Within ML-r²SCAN, a (10-12)-oriented surface of Sc2SnVN2 (space group P63/mmc) is found to have a work function of 3.43 eV.
K5ReO6 (space group C2/m) was studied in ML-r²SCAN, where its high-frequency dielectric constant equals 3.33.
AlGaN2(000-1) contacted by ErAu2 was studied in ML-r2SCAN with HSE06 band edges (remark: this method failed a lab check; 4f levels left out), where its E_c − E_F at the interface equals 2.02 eV.
Within ML-r2SCAN with HSE06 band edges, Co vacancy in CoPaAsS (space group R3m) (in the growth that favours it most) (remark: further charges may be stable) is found to have a ΔH_f (E_F = E_VBM + E_g/2) of 0.41 eV.
Si5Ti7O24 (space group Pc) was studied in ML-r2SCANh, where its high-frequency dielectric constant equals 3.98.
Within ML-r2SCAN+rVV10, SiO2–HfO2–B2O3 glass (51.7 mol% SiO2, 36 mol% HfO2, 12.4 mol% B2O3) (remark: a learned potential made the glass) is found to have a mass per unit volume of 4.29 g/cc.
Within ML-HSE06 + SOC, the In0.9375Ga0.0625As/In0.5Al0.5As0.75Sb0.25 heterojunction on In0.875Al0.125As(001) (remark: this method failed a lab check) is found to have an E_v(In0.9375Ga0.0625As) - E_v(In0.5Al0.5As0.75Sb0.25) of 0.00 eV.
A (0001)-oriented surface of Mg2Al2C2S (space group R-3m) was studied in an ML model of the study of adsorption in HSE06+D4 (starting from r2SCAN's structures), where its ΔE_ads of F (HSE06-D4) equals -0.63 eV.
Within ML-HSE06 + SOC, the Ge/Ge0.96875Sn0.03125 heterojunction on Si(110) (remark: this method failed a lab check) is found to have an E_c(Ge0.96875Sn0.03125) - E_c(Ge) of -0.08 eV.
Within ML-r²SCAN, a neutral As vacancy in La20Te16As3P (space group Amm2) (As-rich) is found to have a formation enthalpy of 4.27 eV.
A (101)-oriented surface of ThZr2N4 (space group Pnma) was studied in ML-r²SCAN, where its IP equals 4.49 eV.
A (112)-oriented surface of La2Pd5Ga2 (space group P4/mmm) was studied in ML-r²SCAN, where its work function equals 3.59 eV.
Within ML-r2SCAN+rVV10, SiO2–Nb2O5–B2O3 glass (64.9 mol% SiO2, 23 mol% Nb2O5, 12.2 mol% B2O3) (remark: a learned potential made the glass) is found to have a mass per unit volume of 2.89 g/cc.
Within ML-r2SCAN+rVV10 with HSE06 band edges, a hexagonal Nd2O3(01-11)/monoclinic TaON(100) junction (remark: 4f levels left out) is found to have an E_v(Nd2O3) - E_v(TaON) of -0.24 eV.
Within ML-r2SCAN with HSE06 band edges, Rh on Ca's site in P2Ca3S8 (space group Pbam) (in the growth that favours it most) (remark: further charges may be stable) is found to have a ΔH_f (E_F = E_VBM + E_g/2) of 1.34 eV.
A (010)-oriented surface of double perovskite Pr2CoTiO6 was studied in ML-r2SCAN+U (remark: 4f levels left out), where its IP equals 5.45 eV.
Within ML-r²SCAN, LiRu2B2 (space group Cmmm) is found to have a G-modulus of 103 GPa.
A dilute Al impurity in α-Ta was studied in ML-r²SCAN, where its impurity solution energy relative to its pure element equals -0.41 eV.
Within ML-r2SCAN+rVV10, scheelite-type ZrGeO4(112) grown on tetragonal CrO2(110), lattice match 4 (remark: this method failed a lab check) is found to have a work of separation of 1.67 J m-2.
Within ML-r²SCAN, Hf2Co3Sn2 (space group R3m) is found to have a G-modulus of 79 GPa.
Within ML-r²SCAN, K5YMo4O16 (space group I41/a) is found to have an electron band mass of 4.6 m_e.
Cu3ZnCr8Se16 (space group R3m) was studied in ML-r²SCAN, where its predicted band-gap energy equals 0.00 eV.
Within ML-PBEsol, Hf2IrPd3Rh4 (space group Imm2) is found to have a room-temperature resistivity of 22.1 μΩ·cm.
Within an ML model of a dielectric-dependent hybrid + SOC, the β-Al0.25Ga1.75O3/β-Al1.25In0.25Ga0.5O3 heterojunction on β-Al0.5Ga1.5O3(−201) (remark: this method failed a lab check) is found to have an E_c(β-Al1.25In0.25Ga0.5O3) - E_c(β-Al0.25Ga1.75O3) of 0.58 eV.
Within ML-r2SCAN+rVV10, 1L-MoS2 in contact with Cu(110) is found to have an unrelaxed work of separation W_sep of 1.13 J m-2.
Ge64Se14Te14Sb8 glass was studied in ML-r2SCAN with HSE06's shift (remark: a learned potential made the glass; this method failed a lab check), where its predicted Tauc gap equals 0.36 eV.
K2LiSb3O9 (space group Pn-3) was studied in ML-r²SCAN, where its hole mass equals 11.8 m_e.
K3MnO2 (space group Pnma) was studied in ML-r²SCAN, where its predicted band-gap energy equals 1.37 eV.
A dilute Si impurity in Bi (space group I4/mmm) was studied in ML-r²SCAN, where its impurity solution energy relative to its pure element equals 1.18 eV.
the Mo3Ni–amorphous Al2O3 interface was studied in ML-r²SCAN (remark: a learned potential made the glass; this method failed a lab check), where its gate electrode EWF equals 4.09 eV.
Within ML-r2SCAN+rVV10 with HSE06 band edges, La on Bi's site in Ca3BiI3 (space group C222) (in the growth that favours it most) (remark: further charges may be stable) is found to have a ΔH_f (E_F = E_VBM + E_g/2) of 2.68 eV.
Within ML-r²SCAN, NaLiCuW2O8 (space group C222) is found to have a predicted band-gap energy of 1.36 eV.